Machine-learning estimates, not calculations

{"compound": "theta-Al2O3", "space_group": "C2/m", "system": "Li_i interstitial beside Sn on the Al site", "method": "surrogate HSE06", "binding energy (positive if they attract) (between neutral defects) [eV]": 2.54}
{"compound": "monoclinic ZrO2", "space_group": "P21/c", "system": "Ba_Zr-Li_Zr pair", "method": "ML-HSE06", "binding energy when E_F lies at the conduction band's bottom [eV]": -0.46}